Surrogate-model predictions

According to estimated r2SCAN+rVV10, the Pd₄S(100) (P4̄2₁c)/GaN(112̄0) (P6₃mc) interface (remark: this method failed a lab check: work of separation) has a work per unit area to separate the interface into two free surfaces of 2.41 J/m2.
At the estimated r2SCAN+rVV10 level, the TaN(101̄1) (P6̄m2)/B₆As(011̄2) (R3̄m) interface (remark: this method failed a lab check: work of separation) shows a work per unit area to separate the interface into two free surfaces of 3.42 J/m2.
At the estimated r2SCAN+rVV10 level, P-6m2 LiPd(0001) on P4/mbm Nb3Si2(110) shows a work per unit area to separate the interface into two free surfaces of 3.89 J/m2.
According to estimated r2SCAN+rVV10, the TiIr₃(100) (Pm3̄m)/ZrGeTe₄(010) (Cmc2₁) interface (remark: this method failed a lab check: work of separation) has a work per unit area to separate the interface into two free surfaces of 2.46 J/m2.
According to estimated r2SCAN+rVV10, the TaN(100) (Fm3̄m)/MoSi₂(110) (I4/mmm) interface has a work per unit area to separate the interface into two free surfaces of 2.99 J/m2.
At the estimated r2SCAN+rVV10 level, Pm-3m ZrRu(100) on P41212 Ti5Si4(001) shows a work per unit area to separate the interface into two free surfaces of 4.73 J/m2.
According to estimated r2SCAN+rVV10, the Nb₄N₅(100) (I4/m)/Pt₂Ge₃(100) (Pnma) interface has a work per unit area to separate the interface into two free surfaces of 1.99 J/m2.
At the estimated r2SCAN+rVV10 level, Pa-3 MgTe2(100) on Fm-3m SrSe(100) shows a work per unit area to separate the interface into two free surfaces of 0.32 J/m2.
According to estimated r2SCAN+rVV10, P63/mmc Tm(10-10) on Pm-3m TmMg(100) has a work per unit area to separate the interface into two free surfaces of 2.26 J/m2.
At the estimated r2SCAN+rVV10 level, the MgAg(110) (Pm3̄m)/YAg(111) (Pm3̄m) interface shows a work per unit area to separate the interface into two free surfaces of 2.06 J/m2.
According to estimated r2SCAN+rVV10, the VRh₃(110) (Pm3̄m)/FeAs₂(010) (Pnnm) interface (remark: this method failed a lab check: work of separation) has a work per unit area to separate the interface into two free surfaces of 3.66 J/m2.
According to estimated r2SCAN+rVV10, the LiZn(111) (Fd3̄m)/ZnS(111)A (F4̄3m) interface (remark: this method failed a lab check: work of separation) has a work per unit area to separate the interface into two free surfaces of 1.24 J/m2.